Estimates from a network trained on simulations for known or invented materials (not calculations)

Sn6Te5S (C2/m, #12), (10-1) face / ML-r2SCAN+rVV10 / tensile surface stress averaged over directions -0.04 N/m
Ac2TeO6 (P42/mnm), (100) surface / ML-r2SCAN meta-GGA / tensile surface stress averaged over directions 0.64 N/m
K3AsO4 (C2/c), (11-1) surface / ML-r2SCAN meta-GGA / tensile surface stress averaged over directions 0.30 N/m
La2AuN (Pnma), (001) surface / ML-r2SCAN meta-GGA / tensile surface stress averaged over directions 0.40 N/m
TmBi2S4H (P4/mmm, #123), (001) face / ML-r2SCAN meta-GGA / tensile surface stress averaged over directions 0.52 N/m
Ba2SnS2Se2 (C2/c, #15), (310) face / ML-r2SCAN+rVV10 / tensile surface stress averaged over directions 0.25 N/m
Nb3O (Pm-3n, #223), (211) face / ML-r2SCAN meta-GGA / tensile surface stress averaged over directions 2.09 N/m
Pd13Ir2 (P-1), (111) surface / ML-r2SCAN meta-GGA / tensile surface stress averaged over directions 2.43 N/m
Y2Ga (I4/mmm, #139), (101) face / ML-r2SCAN+rVV10 / tensile surface stress averaged over directions 1.18 N/m
Mn2AlSi2B6W4 (F-43m, #216), (100) face / ML-r2SCAN meta-GGA / tensile surface stress averaged over directions 2.73 N/m
W2Ga5 (P63/mmc), (20-21) surface / ML-r2SCAN meta-GGA / tensile surface stress averaged over directions 2.74 N/m
CuBaSe2 (P-3m1, #164), (10-11) face / ML-r2SCAN meta-GGA / tensile surface stress averaged over directions 0.21 N/m
CaZn2 (Imma, #74), (001) face / ML-r2SCAN meta-GGA / tensile surface stress averaged over directions 0.63 N/m
Ca3Mn4Bi4 (P63/mmc), (0001) surface / ML-r2SCAN meta-GGA / tensile surface stress averaged over directions 0.10 N/m
MgRhTeSb6 (P-31c, #163), (11-22) face / ML-r2SCAN meta-GGA / tensile surface stress averaged over directions 0.59 N/m
HfTa2C3 (Immm, #71), (101) face / ML-r2SCAN meta-GGA / tensile surface stress averaged over directions 0.85 N/m
MnGaN (P4/nmm), (001) surface / ML-r2SCAN meta-GGA / tensile surface stress averaged over directions 2.92 N/m
LaIr2 (Fd-3m), (111) surface / ML-r2SCAN meta-GGA / tensile surface stress averaged over directions 3.45 N/m
zinc (P63/mmc, #194), (10-11) face / ML-r2SCAN meta-GGA / tensile surface stress averaged over directions 1.36 N/m
BaV2As2 (I4/mmm), (213) surface / ML-r2SCAN meta-GGA / tensile surface stress averaged over directions 0.33 N/m
Y4Ga3Rh2 (P2/m, #10), (001) face / ML-r2SCAN meta-GGA / tensile surface stress averaged over directions 0.80 N/m
Sc3PdC4 (Immm, #71), (001) face / ML-r2SCAN meta-GGA / tensile surface stress averaged over directions 1.86 N/m
ZnGa2GeAs4 (I-42m, #121), (001) face / ML-r2SCAN+rVV10 / tensile surface stress averaged over directions 0.16 N/m
Sc3Ga3GeP2 (P-62m), (21-30) surface / ML-r2SCAN meta-GGA / tensile surface stress averaged over directions 1.68 N/m